Estimates, from a fitted model

# ML-estimated bulk modulus [GPa]; ML-estimated volume per atom [Å³/atom]; ML-estimated Vickers hardness [GPa]; ML-estimated thermal conductivity [W/(m K)]
LaIr4Ge12: 130, 18.1, 7.5, 4.7
F6Se (Pnma, orthorhombic): 7.1, 14.8, 0.9, 1.4
FeReRhI (P6_3/mmc, hexagonal): 79, 18.6, 3.1, 10
Dy6Si12H6C3N20: 130, 11.3, 12, 5.1
SmBiO3: 80, 15.7, 4.9, 1.3
Hf3Si0.8Ge0.2C2: 190, 14.3, 6.4, 25
Cu2.82Zn0.18N0.98O0.05 (Pm-3m, cubic): 120, 13.0, 3.9, 3.2
Ti2InO: 140, 14.5, 3.8, 10
As6Cd10H2O26: 80, 13.2, 3.6, 2.4
Y3Ga: 52, 28, 1.7, 5.6
ScGaO3: 200, 11.0, 12, 12
Nb0.96Pt0.04: 190, 17.8, 2.1, 33
Ta0.015Ti0.994Nb0.085Al0.906: 110, 16.4, 4.4, 20
Co3N: 210, 9.9, 7.2, 6.7
Na2Ba2Fe2AsO4F9: 54, 14.0, 2.8, 1.6
Mg38As6.3P2.7: 46, 22, 2.8, 23